Estimated by a model fitted to DFT

monoclinic ZrO2, 1NN complex of Sn at a site normally held by Zr with substitutional Ag on the Zr site; surrogate HSE06 (remark: shallow levels aren't counted); transition level for -1/-2 relative to the VBM: 1.8 eV
zinc-blende GaSb (space group F-43m), nearest-neighbor pair of Si on the Ga site and O in place of one Sb atom; ML-HSE06 (remark: shallow levels aren't counted); thermodynamic 0/-2 level above the valence band: 0.7 eV
quartz-type GeO2, W_int in charge state +6; estimated HSE06; migration energy: 1.89 eV
silicon, interstitial Si next to interstitial Si; surrogate HSE06 (remark: shallow levels aren't counted); ε(+1/0) measured down from the conduction band edge: 0.77 eV